Estimated by a model fitted to DFT

fcc Cu (Fm-3m), diffusion of copper-site antimony via copper vacancies
functional: ML-predicted DFT (r2SCAN)
migration barrier: 0.82 eV

SiC (P63mc), Re migration by the interstitial mechanism, 4H, charge +1
functional: ML-estimated DFT (r2SCAN)
migration barrier: 2.68 eV

tetragonal ZrO2 (P42/nmc), diffusion of oxygen-site chlorine via oxygen vacancies, q=+3
functional: surrogate DFT (r2SCAN)
migration barrier: 1.39 eV

rock salt MgO (Fm-3m), diffusion of magnesium-site potassium via magnesium vacancies, q=-3
functional: ML-predicted DFT (r2SCAN)
migration barrier: 2.38 eV

bixbyite In2O3 (Ia-3), strontium interstitial migration, q=+2
functional: ML-estimated hybrid DFT (HSE06)
migration barrier: 1.54 eV

θ-Al2O3 (C2/m), ruthenium interstitial migration, q=0
functional: ML-DFT (r2SCAN)
migration barrier: 0.62 eV

monoclinic HfO2 (P21/c), nitrogen interstitial migration, q=+3
functional: estimated DFT (r2SCAN)
migration barrier: 1.93 eV

Sc2O3 (Ia-3), S migration by the interstitial mechanism, bixbyite, charge 0
functional: surrogate DFT (r2SCAN)
migration barrier: 1.37 eV

bixbyite Y2O3 (Ia-3), diffusion of yttrium-site boron via yttrium vacancies, q=-3
functional: estimated hybrid DFT (HSE06)
migration barrier: 2.2 eV

Si2N2O (Cmc21), Co migration by the interstitial mechanism, orthorhombic, charge +2
functional: surrogate DFT (r2SCAN)
migration barrier: 0.49 eV

WSe2 (P63/mmc), Cr migration by the interstitial mechanism, bulk 2H, charge +3
functional: ML-estimated DFT (r2SCAN)
migration barrier: 1.36 eV

bulk 2H-MoS2 (P63/mmc), tungsten interstitial migration, q=+6
functional: estimated DFT (r2SCAN)
migration barrier: 1.56 eV

rhombohedral YOF (R-3m), tungsten interstitial migration, q=+6
functional: ML-DFT (r2SCAN)
migration barrier: 2.68 eV

zinc blende AlAs (F-43m), diffusion of aluminum-site cadmium via aluminum vacancies, q=-4
functional: ML-DFT (r2SCAN)
migration barrier: 1.87 eV